Machine-learning estimates, not calculations

ML-predicted r2SCAN+rVV10 predicts that rhombohedral potassium lanthanum sulfide (10-14) with a C15 MgCu2(111) overlayer (remark: this method failed a lab check: work of separation) has a work of interfacial separation of 0.98 J m⁻².

ML-predicted r2SCAN+rVV10 predicts that rhodium(001) on niobium disilicide (0001) (remark: this method has passed no lab check, and failed one on pairs that react) has a work of separation (WoS) of 5.28 J m⁻².

ML-predicted r2SCAN+rVV10 gives cubic ytterbium(110) with an α-Ti3AlC2(0001) overlayer a work of interfacial separation of 2.07 J m⁻².

ML-predicted r2SCAN+rVV10 predicts that P4/mmm TaRu(101) on R-3c Ga2O3(01-12) (remark: this method failed a lab check: work of separation) has a work of interfacial separation of 2.91 J m⁻².

ML-predicted r2SCAN+rVV10 predicts that orthorhombic distrontium silicide (001) with a cubic TmAu(100) overlayer (remark: this method failed a lab check: work of separation) has a work of interfacial separation of 1.77 J m⁻².

ML-predicted r2SCAN+rVV10 gives Cmcm Al2TiO5(010) on P-3m1 MgBe2N2(10-11) a work of interfacial separation of 0.86 J m⁻².

ML-predicted r2SCAN+rVV10 predicts that magnesium(0001) on tin monoxide (001) (remark: this method failed a lab check: a work of adhesion's change between two substrates) has a work of separation (WoS) of 0.34 J m⁻².

ML-predicted r2SCAN+rVV10 gives rhombohedral trinickel diselenide (10-11) with a bcc potassium(100) overlayer a work of interfacial separation of 1.09 J m⁻².

ML-predicted r2SCAN+rVV10 predicts that cubic strontium chloride (110) with a tetragonal zinc germanium arsenide (110) overlayer has a work of interfacial separation of 0.3 J m⁻².

ML-predicted r2SCAN+rVV10 gives orthorhombic ruthenium diboride (110) with a WC-type molybdenum phosphide (0001) overlayer a work of interfacial separation of 5.29 J m⁻².

ML-predicted r2SCAN+rVV10 gives tetragonal tin dioxide (100) with a cubic SrTl(110) overlayer (remark: this method failed a lab check: work of separation) a work of interfacial separation of 2.15 J m⁻².

ML-predicted r2SCAN+rVV10 predicts that hexagonal aluminum diboride (10-12) with a hexagonal scandium diboride (10-11) overlayer has a work of interfacial separation of 2.98 J m⁻².

ML-predicted r2SCAN+rVV10 gives P4/mmm TiAl(101) on P2/c GdTaO4(001) (remark: this method failed a lab check: work of separation) a work of interfacial separation of 1.98 J m⁻².

ML-predicted r2SCAN+rVV10 predicts that CuAu(101) on scandium disilicate (110) (remark: this method failed a lab check: a work of adhesion's change between two substrates) has a work of separation (WoS) of 0.66 J m⁻².

ML-predicted r2SCAN+rVV10 predicts that R-3m RbHoO2(10-14) on P63/mmc WSe2(0001) has a work of interfacial separation of 0.41 J m⁻².

ML-predicted r2SCAN+rVV10 predicts that Fm-3m ZrC(100) on P63/m Ca5P3O12F(11-20) (remark: this method failed a lab check: work of separation) has a work of interfacial separation of 1.02 J m⁻².